compound  space group  case  theory  remark  result
β-AlIn0.25Ga0.75O3/β-Ga2O3 interface (substrate: β-Al1.25Ga0.75O3(010))  -  -  an ML model of a dielectric-dependent hybrid + spin-orbit coupling  this method failed a lab check  electron barrier from the first layer into the second -0.62 eV
TaV2C2  P63mc  -  ML-r2SCAN  -  formation energy -0.60 eV per atom
CuSe2 on InGaP2 (110)  -  -  ML-r2SCAN  -  interface energy 0.11 J/m²
BaIn6CoNi3  I-42m  -  ML-r2SCAN  -  bulk modulus 75 GPa
Ra4YHoSb2O12  C2  -  ML-r2SCAN  4f levels left out  predicted band gap 4.11 eV
melt-quenched amorphous Si–La–O–N (31.5 at.% Si, 3.9 at.% La, 56.2 at.% O and 8.4 at.% N)  -  -  ML-r2SCAN  a learned potential made the glass  static dielectric constant 6.28
Y5Ir2In12  C2/m  (11-1) surface  ML-r2SCAN  -  surface energy 0.95 J/m²
MnZnFe4F12  P1  -  ML-r²SCAN+U and HSE06  -  static dielectric constant 7.3
ZnSiAs2  Pna21  Al on Zn's site, in the growth that favours it most  ML-r²SCAN with HSE06 band edges  further charges may be stable  formation energy with Fermi level in mid gap 0.58 eV
GaAs2(001) surface  C2/m  -  ML-r2SCAN  -  surface energy 0.13 J/m²
KIn2UCl8  P2/m  -  ML-r²SCAN+rVV10  -  hole mass 2.09 m_e
C in Al at 650 K  -  -  ML-r2SCAN  -  free energy of segregation to grain boundaries -0.47 eV